Surrogate-model predictions for known or invented materials (not first-principles results).

amorphous Al0.55La0.36Ta0.09O1.59 / ML-HSE06 (remark: a learned potential made the glass) / predicted gap with tail states 5.29 eV
amorphous Si0.84Ta0.09Y0.07O2.01 / ML-HSE06 (remark: a learned potential made the glass) / predicted gap with tail states 5.62 eV
amorphous SiAlOxNy (Si:Al = 58:42, O:N = 89:11) / ML-r²SCAN (remark: a learned potential made the glass) / predicted gap with tail states 3.92 eV
amorphous Sr63Se33Ta4 oxide / ML-r²SCAN (remark: a learned potential made the glass) / predicted gap with tail states 3.33 eV
amorphous As24Sb9Si67 / ML-r2SCAN+D3 (remark: a learned potential made the glass) / predicted gap without tail states 1.58 eV
amorphous As27Sb10Se36Te27 / ML-HSE06 (remark: a learned potential made the glass) / predicted gap without tail states 1.65 eV
amorphous La57Si39Sr4 oxide / ML-r²SCAN (remark: a learned potential made the glass) / predicted gap with tail states 4.40 eV
amorphous Sb7As4S89 / ML-HSE06 (remark: a learned potential made the glass) / predicted gap without tail states 2.76 eV
amorphous Si80Co15Ti5 oxynitride with 28% N / ML-HSE06 (remark: a learned potential made the glass) / predicted gap with tail states 3.40 eV
amorphous Al64Mg28C8 oxide / ML-HSE06 (remark: a learned potential made the glass) / predicted gap with tail states 4.96 eV
amorphous AlSiScLaOxNy (Al:Si:Sc:La = 37:35:19:9, O:N = 89:11) / ML-r²SCAN (remark: a learned potential made the glass) / predicted gap with tail states 3.57 eV
amorphous GeOxNy (O:N = 65:35) / ML-r²SCAN (remark: a learned potential made the glass) / predicted gap with tail states 2.50 eV